Approximate values: calculated results with some random noise added.

Density functional theory with approximate r2SCAN puts the migration barrier (in all three dimensions) for diffusion of Ca-site Na via Ca vacancies in fluorite-type calcium fluoride (-3 charge state) (remark: The guest and the vacancy have formal charges of one sign, so they may repel, and be kept together only by the definition) at 1.9 eV.
Using approximate HSE06, we find that the segregation energy (from the interior of Si) for Al substituting for Ge or Si at the Si0.5Ge0.5/Si(111) heterointerface (1.95 × 10¹⁴ atoms per square centimeter) (remark: the alloy is an ordered stand-in) is -0.3 eV.
At the approximate HSE06 level, the partition energy (inside Ge less inside Si) for F_i at the Ge/Si(110) heterointerface (1.59 × 10¹⁴ atoms per square centimeter) is 0.19 eV.
The binding energy (positive if they attract) (between neutral defects) obtained with approximate HSE06 for a vacancy of Cd next to a vacancy of Te in zinc-blende CdTe (F-43m) is 2.5 eV.
Note that the approximate HSE06 binding energy (positive if they attract) (between neutral defects) for a vacancy of O next to a vacancy of O in monoclinic ZrO2 (P21/c) is about 0.4 eV.
Approximate HSE06 puts the partition energy (inside Ge less inside Si0.25Ge0.75) for the Ge/Si0.25Ge0.75(001) heterojunction with O incorporated interstitially at the interface (1.59 × 10¹⁴ atoms per square centimeter) (remark: the alloy is an ordered stand-in) at about 1.80 eV.
Estimated segregation energy (from the interior of AlN) for In in place of Al or Ga at the interface of AlN on GaN(0001) (0.71×10¹⁴ per cm²) (approximate r2SCAN): -0.06 eV.
For reference, the approximate HSE06 binding energy (positive if they attract) (between neutral defects) for a pair made of a Zr atom occupying an Al lattice site and a Ca atom occupying an Al lattice site in aluminum nitride (AlN) is about 4.49 eV.
